| formula | symmetry | method | result |
|---|---|---|---|
| Ra8In8O19 | Cm | ML-r²SCAN+rVV10 | crystal binding energy relative to isolated atoms 4.77 eV/atom |
| Ga2In3PtSc3 | P-62m, hexagonal | ML-r²SCAN | luminous transmittance T_lum for a 10 nm thin film 19.9 % |